Estimated by a model fitted to DFT

cubic AgCl(100)/orthorhombic CaZrO3(001) stack by ML-r2SCAN+rVV10 => work of separation 0.73 J/m²
orthorhombic YGe(111)/MAX-phase Zr2InN(0001) stack by ML-r2SCAN+rVV10 => work of separation 2.94 J/m²
fcc Co(100)/fcc Ac(110) stack by ML-r2SCAN+rVV10 => work of separation 2.49 J/m²
Sb(0001) on a Mo2N(101) (anti-anatase type) substrate by ML-r2SCAN+rVV10 (remark: this method has passed no lab check, and failed one on pairs that react) => work of separation 1.49 J/m²
fcc Pb(111)/fcc Cu(110) stack by ML-r2SCAN+rVV10 => work of separation 2.07 J/m²
Fd-3m YNi2(100) on C2/m TaSb2(20-1) by ML-r2SCAN+rVV10 => work of separation 2.5 J/m²
tetragonal Ti5Te4(110)/orthorhombic Ba2ZnBi2(010) stack by ML-r2SCAN+rVV10 (remark: this method failed a lab check: work of separation) => work of separation 0.57 J/m²
P21212 Pd7Se4(010) on R-3m RbHoS2(0001) by ML-r2SCAN+rVV10 (remark: this method failed a lab check: work of separation) => work of separation 0.42 J/m²
hexagonal YB2(11-20)/chalcopyrite AgGaTe2(101) stack by ML-r2SCAN+rVV10 (remark: this method failed a lab check: work of separation) => work of separation 1.57 J/m²
P-62m Pt2Ge(10-10) on Im-3m Ta(110) by ML-r2SCAN+rVV10 => work of separation 4.91 J/m²
cubic Laves phase YPt2(111)/α-B6O(0001) stack by ML-r2SCAN+rVV10 (remark: this method failed a lab check: work of separation) => work of separation 4.56 J/m²
AgMg(110) on Si-ended CoSi(111) (FeSi structure) by ML-r2SCAN+rVV10 (remark: this method has passed no lab check, and failed one on pairs that react) => work of separation 2.52 J/m²
P42/n Zr3Si(100) on Immm Na2PtO2(011) by ML-r2SCAN+rVV10 (remark: this method failed a lab check: work of separation) => work of separation 1.49 J/m²
cubic SrN2O6(100)/tetragonal SrWO4(001) stack by ML-r2SCAN+rVV10 => work of separation 0.62 J/m²
hexagonal Hf5Si3(10-10)/cubic RhSi(100) stack by ML-r2SCAN+rVV10 => work of separation 3.98 J/m²
cubic MgAg(100)/hexagonal LiO(10-12) stack by ML-r2SCAN+rVV10 (remark: this method failed a lab check: work of separation) => work of separation 5.04 J/m²